All results below come from a machine-learned surrogate that estimates what the named method would give; none is a calculation or measurement. Some random noise has been added.

For the binding energy (positive if they attract) (between neutral defects) of a pair made of Au incorporated on the Be sublattice and Ge incorporated on the Be sublattice in wurtzite BeO, surrogate DFT-HSE06 yields about 6.5 eV.
Our surrogate DFT-r2SCAN estimate of the work of separation (relaxed separated slabs minus the joined interface, per unit area, with the impurity on its preferred side) for AlF3(10-10) covered first with H at a dose of 1.3e15 cm^-2 and then with Rh(001) (remark: not checked against measurements) is 0.1 J/m^2.
The pairing energy (neutral pair from neutral constituents, isolated defects minus complex) for Sr on Cd's site next to interstitial O in zinc-blende CdTe (F-43m), according to surrogate DFT-HSE06, is 1.3 eV.
Note on the complex formed when Au at an interstitial site joins a dopant-vacancy complex of composition Te3V in Si: trap binding energy (last interstitial only, all species neutral, positive if trapped) with surrogate DFT-HSE06 is 2.69 eV.
For a nearest-neighbor Cᵢ–P_{C} pair in 4H-SiC (P6₃mc), we find the surrogate DFT-HSE06 pair binding energy (neutral pair from neutral constituents, positive if bound) to be about 1.5 eV.
Going by surrogate r²SCAN+rVV10, the separation energy per unit area (after relaxation, impurity kept on the side that minimizes the energy) for an interface holding 1.0e15 O atoms per square centimetre between Ru(0001) and O-terminated PdCoO2(0001) (remark: this method has passed no lab check, and failed one on pairs that react) should be 0.5 J/m^2.
With exchange and correlation described by surrogate DFT-r2SCAN, the relaxed film-substrate work of separation for the interface between Ru(0001) and Al2SiO5(001) containing 4.9e14 atoms/cm² of N (remark: not checked against measurements) is 0.72 J/m^2.
The interfacial segregation energy (energy at the preferred interface site, taking the semiconductor interior as zero) obtained with surrogate DFT-r2SCAN for the Hf_i defect at the plane of contact between PtSi and Ge(111) (remark: an idealized interface) is -3.4 eV.
The binding energy of the complex (neutral defects, > 0 is attractive) obtained with surrogate DFT-HSE06 for B on Ge's site next to interstitial Mn in rutile GeO2 (P42/mnm) is 5.5 eV.
